Surrogate-model predictions

crystal & theory & remark & interface separation energy [J/m^2] \\
\hline
CaZn$_2$P$_2$(0001) on top of ruthenium diphosphide (010) & ML-estimated r2SCAN+rVV10 & - & 1.01 \\
Ta$_5$B$_6$(010) on top of TbNiSb(110) & ML-estimated r2SCAN+rVV10 & this method failed a lab check: work of separation & 3.19 \\
AlTi$_4$N$_3$(0001) on top of magnesium telluride (10$\bar{1}$0) & ML-estimated r2SCAN+rVV10 & this method failed a lab check: work of separation & 1.76 \\
SrSn(111) on top of sodium iodide (100) & ML-estimated r2SCAN+rVV10 & this method failed a lab check: work of separation & 0.3 \\
Pd$_4$Se(100) on top of ErMg(110) & ML-estimated r2SCAN+rVV10 & - & 4.18 \\
manganese bismuth (10$\bar{1}$0) on top of magnesium diboride (10$\bar{1}$0) & ML-estimated r2SCAN+rVV10 & - & 2.42 \\
Ag$_3$Sn(001) on top of VIr$_3$(100) & ML-estimated r2SCAN+rVV10 & - & 3.44 \\
SrHg(100) on top of potassium bromate (11$\bar{2}$0) & ML-estimated r2SCAN+rVV10 & this method failed a lab check: work of separation & 4.26 \\
Nb$_2$AlC(0001) on top of Co$_2$FeAl(100) & ML-estimated r2SCAN+rVV10 & - & 5.04 \\
magnesium metavanadate (001) on top of barium hydride (011) & ML-estimated r2SCAN+rVV10 & - & 1.02 \\
R-3m NaHoS2(0001) on I4/mmm Th2N2Te(101) & ML-estimated r2SCAN+rVV10 & - & 1.26 \\
YZn(110) on top of gold(I) bromide (001) & ML-estimated r2SCAN+rVV10 & this method failed a lab check: work of separation & 2.16 \\